{"formula": "Nd2Ge2O7", "sg": "Fd-3m", "xc": "ML-HSE06, on the structure from r2SCANh", "high-frequency dielectric constant (HSE06)": 4.05}
{"formula": "non-crystalline Sc0.9Sr0.1O1.07N0.25", "xc": "an ML model of a learned potential", "mass density (ρ) [g cm⁻³]": 3.92}
{"formula": "Ce4Y4Te3SeO8", "sg": "I4mm", "xc": "ML-r2SCAN", "ε(0)": 26.2}
{"formula": "BaLaIr (30-1)", "sg": "P21/m", "xc": "ML-r2SCAN+rVV10", "vacuum work function [eV]": 2.49}